Machine-learning estimates, not calculations

Crystal	Symmetry	Case	Theory	Remark	Result
diamond cubic Si	-	In on the Si sublattice with the Hf-on-Si substitution as its nearest neighbour	surrogate HSE06	shallow levels aren't counted	thermodynamic 0/-1 level above the valence band 0.5 eV
bixbyite In2O3	-	Cu interstitial next to a Mn interstitial	ML-HSE06	shallow levels aren't counted	ε(+3/+2) above the valence band maximum 1.51 eV
HfSiO4	I41/amd	Mg at a site normally held by Hf immediately neighbouring one Y atom in place of a host Hf atom	estimated HSE06	shallow levels aren't counted	-1/-2 ionization level above the VBM 1.36 eV
α-Al2O3	-	Zn at a site normally held by Al directly beside interstitial C	ML-predicted HSE06	shallow levels aren't counted	-1/-2 level relative to the VBM 5.61 eV
β-Si3N4	-	B substituting for Si adjacent to Ba occupying one Si site	ML-estimated HSE06	shallow levels aren't counted	transition level above valence band (-1/-2) 2.46 eV
zinc-blende GaSb	-	complex of a Hf_Ga substitution and an extra, interstitial Sb atom	ML-predicted HSE06	shallow levels aren't counted	ε(+2/+1) − E_V 0.13 eV
wurtzite ZnO	-	first-neighbour pair formed by one H atom in an interstitial position and B at a site normally held by Zn	surrogate HSE06	shallow levels aren't counted	energy of the +2/0 transition above the valence band top 2.52 eV
quartz (SiO2)	P3221	Se on the O site next to an O interstitial	estimated HSE06	shallow levels aren't counted	ε(+1/0) above the valence band maximum 2.3 eV
wurtzite BeO	-	N replacing an O atom next to a Co interstitial	estimated HSE06	shallow levels aren't counted	thermodynamic +2/+1 level above the valence band 2.1 eV
rutile SnO2	P42/mnm	W on the Sn sublattice directly beside substitutional Si on the O site	ML-HSE06	shallow levels aren't counted	(+8/+6) level measured from the valence band maximum 0.59 eV
cubic BN	-	interstitial Cl atom next to the Cr_i defect	ML-HSE06	shallow levels aren't counted	+1/0 level, VBM-referenced 3.86 eV
4H-SiC	P63mc	Be_C-Pt_C pair	surrogate HSE06	shallow levels aren't counted	-1/-2 level, VBM-referenced 2.41 eV
monoclinic HfO2	P21/c	first-neighbour pair formed by the Hf monovacancy and an interstitial Cu atom	estimated HSE06	shallow levels aren't counted	ε(+1/-1) above the valence band maximum 1.42 eV
zinc-blende SiGe	F-43m	interstitial chromium paired with a nitrogen interstitial, an ordered alloy	ML-estimated HSE06	shallow levels aren't counted	transition level above valence band (+1/0) 0.63 eV
bulk 2H-MoS2	-	Sr-on-Mo substitution with Si on the Mo sublattice as its nearest neighbour	ML-HSE06	shallow levels aren't counted	transition level for -1/-2 relative to the VBM 0.66 eV
sinoite (Si2N2O)	-	nearest-neighbour configuration of a single Na interstitial and the As_Si substitutional defect	ML-predicted HSE06	shallow levels aren't counted	transition level above valence band (0/-2) 5.24 eV
β-Ga2O3	-	nearest-neighbor pair of S on the O site and K substituting for Ga	surrogate HSE06	shallow levels aren't counted	+3/+2 level relative to the VBM 1.21 eV
rutile GeO2	P42/mnm	C_O-Fe_i pair	ML-HSE06	shallow levels aren't counted	thermodynamic charge transition level (+1/0) from the valence band 2.21 eV
cubic BAs	-	first-neighbour pair formed by the Ge_B substitutional defect and Sn substituting for B	ML-estimated HSE06	shallow levels aren't counted	ε(+2/+1) − E_V 1.74 eV
crystalline InGaZnO4, with Ga and Zn ordered in rows	-	complex of the Mg-on-In substitution and Sc at a site normally held by Ga at nearest-neighbour separation	ML-predicted HSE06	shallow levels aren't counted	transition level above valence band (+1/0) 0.16 eV
rock-salt MgO	-	extra, interstitial H atom beside a Co interstitial	ML-estimated HSE06	shallow levels aren't counted	0/-1 charge-state transition energy above the VBM 6.05 eV
alpha-SnO	-	vacancy left by a missing O atom paired with a single Cu atom replacing Sn at nearest-neighbour distance	surrogate HSE06	shallow levels aren't counted	transition level above valence band (+1/0) 0.5 eV
diamond-cubic Ge	-	complex of Al substituting for Ge and a N atom at an interstitial site	estimated HSE06	shallow levels aren't counted	position of the 0/-1 level above the VBM 0.72 eV
zircon-type ZrSiO4	-	Ti on the Si site beside Fe replacing a Zr atom	surrogate HSE06	shallow levels aren't counted	position of the -2/-3 level above the VBM 5.8 eV
hexagonal La2O3	-	P occupying one La site and Ni at an interstitial site on neighbouring sites	ML-estimated HSE06	shallow levels aren't counted	thermodynamic charge transition level (+4/+3) from the valence band 2.09 eV
zinc-blende GaP	F-43m	Sn substituting for Ga next to interstitial Li	surrogate HSE06	shallow levels aren't counted	+2/0 charge-state transition energy above the VBM 2.06 eV
HfZrO4	Pc	Br on O's site next to Y on Zr's site, an ordered alloy	ML-estimated HSE06	shallow levels aren't counted	(0/-2) level measured from the valence band maximum 5.1 eV
wurtzite GaN	-	nearest-neighbour pair of Zr at a site normally held by Ga and Nb at a site normally held by Ga	ML-estimated HSE06	shallow levels aren't counted	(+2/+1) level measured from the valence band maximum 2.12 eV
rhombohedral LaAlO3	-	nearest-neighbour configuration of an extra N atom between lattice sites and one W atom in place of a host La atom	ML-estimated HSE06	shallow levels aren't counted	+2/+1 thermodynamic level (from VBM) 2.5 eV
rutile TiO2	P42/mnm	K replacing a Ti atom next to Re at a Ti site	ML-predicted HSE06	shallow levels aren't counted	E(-2/-3) − E_VBM 3.05 eV
monoclinic ZrO2	-	complex of substitutional Ba on the Zr site and Ta on the Zr sublattice at nearest-neighbour separation	estimated HSE06	shallow levels aren't counted	+2/+1 thermodynamic level (from VBM) 0.54 eV
C	Fd-3m	Ge on C's site next to Ti on C's site	ML-HSE06	shallow levels aren't counted	(0/-1) level measured from the valence band maximum 4.46 eV